La(SiO3)F [P-62m]; ML-r2SCAN meta-GGA; hole mass (along c): 1.93 m_e
orthorhombic Sc(TiO3)Cl [Pbca]; ML-r2SCAN+rVV10; hole mass (along c): 6.9 m_e
Li2CoCrO4 [P2/m]; ML-r2SCAN+U; hole mass (along c): 5.9 m_e
NiTiCl6 [R-3]; ML-r2SCAN+U; hole mass (along c): 6.1 m_e
Cs4AgBr3 [Cmmm]; ML-r2SCAN+rVV10; hole mass (along c): 1.61 m_e
tetragonal Li(XeF2)2(PF6) [I4/mcm]; ML-r2SCAN+rVV10; hole mass (along c): 9.9 m_e
tetragonal CaSrZrS4 [I4mm]; ML-r2SCAN+rVV10; hole mass (along c): 0.49 m_e
monoclinic LiMgRuF9 [C2]; ML-r2SCAN+rVV10; hole mass (along c): 15.8 m_e
monoclinic Dy(NO3)3 [P21/c]; ML-r2SCAN+rVV10; hole mass (along c): 9.0 m_e
orthorhombic Ac4Pb4IBr3O8 [Fdd2]; ML-r2SCAN+rVV10; hole mass (along c): 3.1 m_e
cobalt metasilicate orthopyroxene; ML-r2SCAN+U; hole mass (along c): 13.4 m_e
trigonal Cs3Zn2CdF9 [P-3m1]; ML-r2SCAN+U; hole mass (along c): 2.65 m_e
tetragonal TbAgS2 [I41md]; ML-r2SCAN meta-GGA; hole mass (along c): 2.25 m_e
RbNaThF6 [P-3]; ML-r2SCAN meta-GGA; hole mass (along c): 14.2 m_e
tetragonal RbBeCl3 [P4/mbm]; ML-r2SCAN meta-GGA; hole mass (along c): 3.9 m_e
hexagonal ordered Sr0.5Ca0.5S [P63/mmc]; ML-r2SCAN+rVV10; hole mass (along c): 0.37 m_e
K4CuP2S8 [P212121]; ML-r2SCAN+rVV10; hole mass (along c): 9.2 m_e
monoclinic Li3TlAg2Sb2S8 [C2/c]; ML-r2SCAN+rVV10; hole mass (along c): 1.56 m_e
LiPtGeO4 [Imma]; ML-r2SCAN meta-GGA; hole mass (along c): 2.47 m_e
monoclinic TmP5O14 [C2/c]; ML-r2SCAN meta-GGA; hole mass (along c): 6.1 m_e
CuGe6Pt2O12 [Cmce]; ML-r2SCAN meta-GGA; hole mass (along c): 3.8 m_e
orthorhombic silver antimony sulfide [Pnma]; ML-r2SCAN+rVV10; hole mass (along c): 2.07 m_e
monoclinic K2ZrBr4Cl2 [C2/m]; ML-r2SCAN+rVV10; hole mass (along c): 0.97 m_e
Li5AlSb2TeS9 [P31m]; ML-r2SCAN+rVV10; hole mass (along c): 7.3 m_e
rhombohedral RbBa2Au3P2 [R-3m]; ML-r2SCAN+rVV10; hole mass (along c): 1.04 m_e
tetragonal Rb6ZrBeF12 [I4/mcm]; ML-r2SCAN meta-GGA; hole mass (along c): 18.6 m_e
Ca3Ta2CrW2O13 [R-3m]; ML-r2SCAN+U; hole mass (along c): 3.5 m_e
rhombohedral La6CrO12 [R-3]; ML-r2SCAN meta-GGA; hole mass (along c): 6.9 m_e
AuNaSe4 [P-3m1]; ML-r2SCAN+rVV10; hole mass (along c): 1.16 m_e
MgNiMnF6 [P-31c]; ML-r2SCAN+U; hole mass (along c): 6.3 m_e
Na3NbS4 [P-421c]; ML-r2SCAN+rVV10; hole mass (along c): 3.1 m_e
orthorhombic PaCrS4 [Cccm]; ML-r2SCAN meta-GGA; hole mass (along c): 1.04 m_e